# Approximate values from a learned model for possibly hypothetical materials (not simulated directly)

We ran ML-HSE06+SOC on the junction between ZnTe and InGaP (31.25% In), pseudomorphic on InP(110) (remark: this method failed a lab check) and found that its conduction band discontinuity ΔEc (positive if higher in In0.3125Ga0.6875P) is -1.02 eV.
We ran ML-r2SCAN+rVV10 with HSE06 band edges on the cubic HfO2(111)/tetragonal ThOTe(001) heterojunction and found that its valence band discontinuity ΔEv (positive if higher in HfO2) is -2.22 eV.
When Ba4Te3S (space group Pmmm, orthorhombic) (absolute temperature 300 K) is calculated with ML-r2SCAN+rVV10, the lattice thermal conductivity without isotope scattering is 3.4 W/(m·K).
When β-Al1.25Ga0.75O3/β-Al0.75In0.25GaO3 on β-AlIn0.5Ga0.5O3(−201) is calculated with an ML model of a dielectric-dependent hybrid+SOC (remark: this method failed a lab check), the conduction band discontinuity ΔEc (positive if higher in β-Al0.75In0.25GaO3) is -0.45 eV.
We ran ML-r2SCAN on SePd6Au5 (space group Cmmm, orthorhombic) and found that its predicted band gap is 0.00 eV.
When Bi(0001) deposited on La-ended La2SiO5(010) is calculated with ML-r2SCAN+rVV10 with HSE06 band edges, the ΦBn is 2.87 eV.
When the junction between In0.1875Ga0.8125As0.5625P0.4375 and AlGaAs (25% Al), pseudomorphic on Ge(110) is calculated with ML-HSE06+SOC (remark: this method failed a lab check), the conduction band discontinuity ΔEc (positive if higher in Al0.25Ga0.75As) is 0.14 eV.
When HoAlSiF2 (space group P-3m1, trigonal) is calculated with ML-r2SCAN, the static k value is 21.4.